Ti$_{2}$NbSi$_{5}$ (No. 139) / ML-r²SCAN / highest plasma frequency: 4.6 eV